{"formula": "amorphous Ti₂₃.₆Nb₈.₃O₆₈.₁", "xc": "ML-r²SCAN", "remark": "a learned potential made the glass", "zero-frequency dielectric constant": 30.4}
{"formula": "amorphous In₂₂.₂Si₈.₉Ge₅.₉O₆₃", "xc": "ML-r²SCAN", "remark": "a learned potential made the glass", "zero-frequency dielectric constant": 11.5}
{"formula": "amorphous bismuth-zinc-selenium (37 at.% Bi, 12 at.% Zn and 51 at.% Se)", "xc": "ML-r²SCAN", "remark": "a learned potential made the glass", "zero-frequency dielectric constant": 26.2}
{"formula": "amorphous Sn₂₅.₇Mg₁₁.₅O₆₂.₈", "xc": "ML-r²SCAN", "remark": "a learned potential made the glass", "zero-frequency dielectric constant": 13.7}
{"formula": "amorphous chromium-silicon-nitrogen-hydrogen (4 at.% Cr, 77 at.% Si, 14 at.% N and 5 at.% H, density 2.348 g/cm³)", "xc": "ML-r²SCAN", "remark": "a learned potential made the glass", "zero-frequency dielectric constant": 16.3}
{"formula": "amorphous Si₃₁.₄B₂.₅Ca₁.₄O₅₈.₂N₆.₅", "xc": "ML-r²SCAN", "remark": "a learned potential made the glass", "zero-frequency dielectric constant": 4.51}
{"formula": "amorphous Si49Na23P18B10 oxide", "xc": "ML-r²SCAN", "remark": "a learned potential made the glass", "zero-frequency dielectric constant": 4.82}
{"formula": "amorphous Hf₁₈.₆Al₁₀.₇Si₆.₄O₆₀.₄N₃.₉", "xc": "ML-r²SCAN", "remark": "a learned potential made the glass", "zero-frequency dielectric constant": 13.1}
{"formula": "amorphous Ge33Si22Se45", "xc": "ML-r²SCAN", "remark": "a learned potential made the glass", "zero-frequency dielectric constant": 13.2}
{"formula": "amorphous Hf₂₀.₆Si₁₀.₈La₂.₄O₆₆.₃", "xc": "ML-r²SCAN", "remark": "a learned potential made the glass", "zero-frequency dielectric constant": 13.2}
{"formula": "amorphous Ta₁₅.₄Mg₁₀.₃Si₈.₅O₆₅.₈", "xc": "ML-r²SCAN", "remark": "a learned potential made the glass", "zero-frequency dielectric constant": 11.6}
{"formula": "amorphous Al65Mo35 oxide", "xc": "ML-r²SCAN", "remark": "a learned potential made the glass", "zero-frequency dielectric constant": 10.3}
{"formula": "amorphous SiC₀.₆₉₅ (density 2.555 g/cm³)", "xc": "ML-r²SCAN", "remark": "a learned potential made the glass", "zero-frequency dielectric constant": 15.2}
{"formula": "amorphous antimony-tellurium-selenium (35 at.% Sb, 18 at.% Te and 47 at.% Se)", "xc": "ML-r²SCAN", "remark": "a learned potential made the glass", "zero-frequency dielectric constant": 34.0}
{"formula": "amorphous La88Cu12 oxynitride with 6% N", "xc": "ML-r²SCAN", "remark": "a learned potential made the glass", "zero-frequency dielectric constant": 26.0}
{"formula": "amorphous La85Al15 oxynitride with 39% N", "xc": "ML-r²SCAN", "remark": "a learned potential made the glass", "zero-frequency dielectric constant": 27.4}